Machine-learning estimates, not calculations

zinc-blende SiGe (F-43m), S_Ge-V_Si complex, an ordered alloy | ML-estimated HSE06 | reaction energy gain for S_Ge(0) + v_Si(-1) → S_Ge–v_Si(-1) 2.7 eV
4H-silicon carbide, vanadium at the C position paired with antisite Si on the C sublattice | ML-predicted HSE06 | binding energy of the complex (Si_{C}⁰ + vanadium_{C}⁻ -> (Si_{C}–vanadium_{C})⁻, positive = bound) 0.14 eV
zinc-blende InP, Ti in place of one In atom next to a vacancy on the P site | ML-estimated HSE06 | binding energy of the pair in charge state 0 0.59 eV
BN (F-43m), nearest-neighbour configuration of substitutional F on the N site and Lu substituting for B | estimated HSE06 (remark: shallow levels aren't counted) | transition level for 0/-1 relative to the VBM 5.14 eV
germanium, -2 state of substitutional Lu on the Ge sublattice diffusing with a Ge vacancy | estimated r2SCAN | activation energy for migration 1.66 eV
wurtzite ZnO, C occupying one O site with substitutional As on the O site as its nearest neighbour | ML-estimated HSE06 | binding energy associated with As_O(+1) + C_O(0) → As_O–C_O(+1) 1.99 eV
antiferrodistortive SrTiO3, vacancy on the O site paired with a Cr interstitial | surrogate HSE06 (remark: shallow levels aren't counted) | ε(+5/+4) referenced to the valence band edge 1.38 eV
wurtzite AlN, complex of Fe occupying one Al site and Fe occupying one Al site at nearest-neighbour separation | surrogate HSE06 | binding energy with pair and constituents neutral 0.2 eV
Al2O3 (R-3c), +2 state of C_O + V_O complex, corundum | ML-predicted HSE06 | activation energy for migration 2.64 eV
monoclinic ZrO2, nearest-neighbour pair of one C atom in an interstitial position and Ba substituting for Zr | ML-HSE06 | binding energy of the complex formed via Ba_Zr(-2) + C_i(+1) → Ba_Zr–C_i(-1) 1 eV
monoclinic HfO2, beryllium on the hafnium site paired with sulfur replacing an oxygen atom | ML-HSE06 | fixed-charge binding energy for Be_Hf(0) + S_O(+4) → Be_Hf–S_O(+4) 5.68 eV
HfZrO4 (Pc), Ge occupying one Hf site in the first coordination shell of the Mn interstitial, an ordered alloy | surrogate HSE06 (remark: shallow levels aren't counted) | thermodynamic charge transition level (+4/+3) from the valence band 1.51 eV
BeO (P63mc), Y substituting Be and migrating via a Be vacancy carrying total charge -1, wurtzite | ML-predicted r2SCAN | migration barrier 2.51 eV
bulk 2H-MoS2, interstitial Ru atoms in the +4 charge state | ML-predicted r2SCAN | migration barrier 1.5 eV
Y3Al5O12 (Ia-3d), mobile interstitial Br, q = +1, garnet | ML-HSE06 | migration enthalpy 1.14 eV
Si-I, Cu_i-Fe_i complex | surrogate HSE06 | binding energy (Fermi level at mid-gap) 0.15 eV
InGaZnO4 (P2/m), Na substituting for Ga next to a single Li interstitial, an ordered alloy | ML-predicted HSE06 | binding energy (positive if they attract) (Na_Ga(-2) + Li_i(+1) → Na_Ga–Li_i(-1)) 1.06 eV
bixbyite In2O3, complex of a hydrogen atom at an interstitial site and a hydrogen interstitial | ML-HSE06 | pair binding energy for a Fermi level at the host's own trapped hole's level -0.28 eV
alpha-quartz SiO2, 1NN complex of a single Re atom replacing Si with one Na atom in an interstitial position | ML-estimated HSE06 (remark: shallow levels aren't counted) | ε(0/-1) referenced to the valence band edge 7.02 eV
tungstenite (WS2) (P63/mmc), substitutional I on the S site adjacent to one Li atom in an interstitial position | ML-HSE06 | binding energy for E_F pinned at the conduction band's bottom -0.51 eV
tetragonal rutile SnO2, Y at a site normally held by Sn as a nearest neighbour of substitutional Ca on the Sn site | ML-HSE06 | energy gain upon Ca_Sn(0) + Y_Sn(+1) → Ca_Sn–Y_Sn(+1) 1.53 eV
TiN (Fm-3m), arsenic migration by the vacancy mechanism, rock-salt, on Ti's site, paired with a vacancy of Ti | surrogate r2SCAN | rate-limiting migration barrier 3.5 eV
C-type Sc2O3, Sr on Sc's site next to Y on Sc's site | estimated HSE06 | complex binding energy, Sr_Sc(+1) + Y_Sc(0) → Sr_Sc–Y_Sc(+1) 0.17 eV
β-Si3N4, B on Si's site next to interstitial Mn | ML-HSE06 | binding energy when E_F lies at the valence band's top 2.16 eV